Surrogate-model predictions

Crystal	Method	Remark	Work of separation [J/m²]
zinc gallium selenide (100) deposited on cubic zinc sulfide (110)	ML-r²SCAN+rVV10	-	0.19
ThNi2(10-11) deposited on YZn(110)	ML-r²SCAN+rVV10	-	2.63
gadolinium antimonide (100) deposited on cubic cadmium selenide (100)	ML-r²SCAN+rVV10	this method failed a lab check: work of separation	0.96
Nb3B2(111) deposited on MnIr(101)	ML-r²SCAN+rVV10	-	4.43
KNdTe2(10-14) deposited on 4H silicon carbide (10-10)	ML-r²SCAN+rVV10	-	1.15
ditantalum boride (101) deposited on nickel monoboride (010)	ML-r²SCAN+rVV10	-	4.35
zinc(0001) in contact with α-MoB-structured molybdenum monoboride (112)	ML-r²SCAN+rVV10	this method has passed no lab check, and failed one on pairs that react	2.42
CuAu3(100) deposited on thorium mononitride (100)	ML-r²SCAN+rVV10	-	2.53